Machine-learning estimates, not calculations

tetragonal lead titanate (100) covered by monoclinic strontium metaniobate (011) by ML-predicted r²SCAN+rVV10 → work of separation 1.3 J/m²
cubic gallium antimonide (100) covered by cubic titanium nickel tin (110) by ML-predicted r²SCAN+rVV10 → work of separation 1.9 J/m²
cubic calcium(100) covered by orthorhombic ZrPtGe(001) by ML-predicted r²SCAN+rVV10 → work of separation 2.8 J/m²
orthorhombic ZrGeTe₄(010) covered by tetragonal copper(I) sulfide (100) by ML-predicted r²SCAN+rVV10 → work of separation 0.7 J/m²
hexagonal cadmium selenide (112̄0) covered by cubic potassium oxide (111) by ML-predicted r²SCAN+rVV10 → work of separation 0.3 J/m²
trigonal GST(0001) covered by orthorhombic titanium monosilicide (001) by ML-predicted r²SCAN+rVV10 (remark: this method failed a lab check: work of separation) → work of separation 0.9 J/m²
trigonal titanium diselenide (0001) covered by C15 MgCu₂(111) by ML-predicted r²SCAN+rVV10 → work of separation 1.2 J/m²
tetragonal Y₂BiO₂(001) covered by cubic TaIr₃(100) by ML-predicted r²SCAN+rVV10 → work of separation 3.8 J/m²
cubic ruthenium aluminide (111) covered by cubic TmAu(100) by ML-predicted r²SCAN+rVV10 → work of separation 4.2 J/m²
orthorhombic SrCaSi(001) covered by trigonal hafnium disulfide (0001) by ML-predicted r²SCAN+rVV10 → work of separation 1.1 J/m²
tetragonal Ga₂AsP(001) [zincblende (100)] covered by defect chalcopyrite zinc indium selenide (100) by ML-predicted r²SCAN+rVV10 → work of separation 0.8 J/m²
rhombohedral Ge₄As₂Te₇(0001) covered by hexagonal palladium silicide (101̄0) by ML-predicted r²SCAN+rVV10 (remark: this method failed a lab check: work of separation) → work of separation 1.1 J/m²
hexagonal AuSn(0001) covered by L12 VIr₃(110) by ML-predicted r²SCAN+rVV10 → work of separation 3.5 J/m²
Fm-3m Fe3Si(110) on F-43m NdPdBi(110) by ML-predicted r²SCAN+rVV10 (remark: this method failed a lab check: work of separation) → work of separation 2.4 J/m²
rhombohedral KSmS₂(0001) covered by hexagonal SrCuAs(112̄0) by ML-predicted r²SCAN+rVV10 → work of separation 0.6 J/m²
rhombohedral bismuth telluride (0001) covered by trigonal praseodymium oxysulfide (0001) by ML-predicted r²SCAN+rVV10 → work of separation 0.3 J/m²